ML estimates.

formula; space group; system; theory; ionization potential [eV]
CsHgAlSe3; No. 14; (110) surface plane, from the bulk band edges; ML-hybrid DFT (HSE06); 5.32
BaCuSb2O7; No. 2; (010) surface plane, from the bulk band edges; ML-r2SCAN+U; 5.87
Tl2MoO6; No. 60; (110) surface plane, from the bulk band edges; ML-hybrid DFT (HSE06); 8.06
YMgScS4; No. 74; (011) surface plane, from the bulk band edges; ML-hybrid DFT (HSE06); 5.53
Mg3BeZn2Sb3F3; No. 2; (-111) surface plane, from the bulk band edges; ML-DFT (r2SCAN); 4.29
GaBr3; R-3; (01-15) surface, from the bulk band edges; ML-r2SCAN+U+rVV10; 7.63
C16H13ClN2O3; No. 9; (001) surface plane, from the bulk band edges; ML-hybrid DFT (HSE06); 6.00
BaAg2SnS4; No. 121; (001) surface plane, from the bulk band edges; ML-hybrid DFT (HSE06); 5.45
cesium tungstate; No. 12; (111) surface plane, from the bulk band edges; ML-hybrid DFT (HSE06); 6.47
CaBa2O4; Imma; (011) surface, from the bulk band edges; ML-DFT (r2SCAN); 2.74
Sr3As14; No. 14; (011) surface plane, from the bulk band edges; ML-hybrid DFT (HSE06); 4.92
Ni2MnO3; P-3m1; (01-16) surface, from the bulk band edges; ML-DFT (r2SCAN); 4.26
C14H15BrN2O2; No. 5; (001) surface plane, from the bulk band edges; ML-r2SCAN+rVV10; 5.44
La2ZnCoO6; No. 148; (0001) surface plane, from the bulk band edges; ML-hybrid DFT (HSE06); 5.88
Hf3(CN2)F10; No. 12; (11-1) surface plane, from the bulk band edges; ML-hybrid DFT (HSE06); 8.89
Na8Li16ReO15; No. 12; (001) surface plane, from the bulk band edges; ML-DFT (r2SCAN); 1.94
AgCd2AlSe4; I-42m; (101) surface, from the bulk band edges; ML-hybrid DFT (HSE06); 6.29
normal spinel nickel aluminate; -; (110) surface plane, from the bulk band edges; ML-hybrid DFT (HSE06); 7.06
GdSb3O9; No. 12; (40-1) surface plane, from the bulk band edges; ML-DFT (r2SCAN); 7.59
HgZn3Te4; No. 31; (010) surface plane, from the bulk band edges; ML-DFT (r2SCAN); 5.20
CsBiSiS4; No. 14; (001) surface plane, from the bulk band edges; ML-r2SCAN+rVV10; 4.10
NaTl2Cd(PO4)3; No. 15; (010) surface plane, from the bulk band edges; ML-hybrid DFT (HSE06); 8.55
HfSe2Cl12; No. 43; (311) surface plane, from the bulk band edges; ML-r2SCAN+rVV10; 7.70
Sr3Ti2O5H4; No. 139; (101) surface plane, from the bulk band edges; ML-DFT (r2SCAN); 4.29